Estimated by a model fitted to DFT

| crystal | theory | remark | work of separation W_sep [J m-2] |
|---|---|---|---|
| Fm-3m ScB12(100) on Fm-3m Rh(100) | ML-predicted r²SCAN+rVV10 | - | 5.3 |
| I41md TaP(103) on Pm-3n Nb3Au(110) | ML-predicted r²SCAN+rVV10 | - | 4.1 |
| PtAl (110) on top of AlGaAs2 (100) [zincblende (110)] | ML-predicted r²SCAN+rVV10 | this method failed a lab check: work of separation | 1.9 |
| silver (001) on orthorhombic perovskite-type yttrium orthoaluminate (100) | ML-predicted r²SCAN+rVV10 | this method failed a lab check: a work of adhesion's change between two substrates | 0.9 |